## Cs3YBi2 [Ibam], temperature: 300
ML-r²SCAN results
r2SCAN-BTE orientationally averaged lattice thermal conductivity at 300 K in the isotopically pure limit: 0.41 W m-1 K-1

## (221)-oriented Zr₃MnRh₂ surface [P4/mmm]
ML-r²SCAN results
work function Φ: 3.64 eV

## (111)-oriented K₂Sb(SO₄)F₃ surface [P2₁2₁2₁]
ML-r²SCAN results
surface energy γ: 0.25 J m-2

## Zn₃B₄Cr₂O₁₂ [C2/m]
ML-r²SCAN+U results
hole effective mass mh*: 5.5 mₑ

## SrOs4Sb12 [Im-3]
ML-r²SCAN+rVV10 results
predicted VBM–CBM gap: 0.00 eV

## crystalline Pt₃W in contact with a-ZrO₂
ML-r²SCAN results
remark: a learned potential made the glass; this method failed a lab check
EWF: 4.71 eV

## Cs₇Ca₂H₁₁ [C2/m]
ML-r²SCAN+rVV10 results
r2SCAN-BTE orientationally averaged lattice thermal conductivity at 300 K in the isotopically pure limit: 1.19 W m-1 K-1

## Cu alloyed with Bi (T = 900 K)
ML-r²SCAN results
free energy change per solute atom on segregation from the bulk to grain boundaries: -1.00 eV

## ZnSn₂Sb₃ [P-4m2]
ML-r²SCAN+rVV10 results
free-carrier plasma frequency: 3.28 eV

## amorphous silicon lanthanum tantalum oxynitride (La/(Si+La+Ta) = 0.31, Ta/(Si+La+Ta) = 0.24, N/(N+O) = 0.39)
ML-HSE06 results
remark: a learned potential made the glass
predicted Eg including tail states: 3.75 eV

## RaHg₂Sb₂ [I4₁/amd]
ML-G0W0 with spin-orbit coupling results
predicted VBM–CBM gap: 0.92 eV

## Ba3TeO6 [R-3]
ML-r²SCAN+rVV10 results
remark: without LO-TO splitting
top zone-centre optical mode: 698 1/cm